Estimated by a model fitted to DFT

With ML-estimated HSE06, we obtain for Li on Cu's site next to interstitial H in Cu2O in Pn-3m an association energy ((Li_Cu–H_i)⁺ from Li_Cu⁰ + H_i⁺, positive if bound) of 0.38 eV.
Calculations on a C–Sn defect pair (C_O–Sn_Al) in theta-Al2O3 in No. 12 with surrogate HSE06 (remark: shallow levels aren't counted) yield a (4+/3+) thermodynamic transition level above the valence band edge of 0.93 eV.
With ML-HSE06, we obtain for a B–Li defect pair (B_Al–Li_i) in zinc blende AlAs in No. 216 an association energy ((B_Al–Li_i)⁺ from B_Al⁰ + Li_i⁺, positive if bound) of -0.03 eV.
Calculations on diffusion of Ga-site Li via Ga vacancies in wurtzite GaN (net charge -5) with estimated r²SCAN yield a migration barrier of 1.88 eV.
With ML-predicted HSE06, we obtain for interstitial F next to interstitial N in diamond-cubic Ge in Fd-3m an association energy (neutral defects, positive if bound) of 1.59 eV.
Calculations on a vacancy–K defect pair (V_Mg–K_i) in rock salt MgO with ML-HSE06 (remark: shallow levels aren't counted) yield a (0/-) thermodynamic transition level above the valence band edge of 0.76 eV.
With ML-estimated r²SCAN, we obtain for Ge_i diffusion in rhombohedral LaAlO3 (doubly positive) a migration barrier of 1.39 eV.
With estimated HSE06, we obtain for N_i diffusion in α-quartz SiO2 (singly positive) a migration barrier of 1.74 eV.